HfRh3B (Pm-3m), (110) surface
functional: ML-r²SCAN
E$_{surf}$: 2.37 J m-2

HfO$_2$(100) (P4$_2$/nmc)/MnAs(10$\bar{1}$0) (P6$_3$/mmc) stack
functional: ML-r²SCAN+rVV10
remark: this method failed a lab check
work of interfacial separation: 0.90 J m-2

Th$_2$N$_2$Se (101) surface (I4/mmm), from the bulk band edges
functional: ML-r²SCAN
E$_{vac}$ − E$_{VBM}$: 3.41 eV

Fe(110)/monolayer MoSe$_2$ contact
functional: ML-r²SCAN+rVV10
unrelaxed work of separation W$_{sep}$: 1.38 J m-2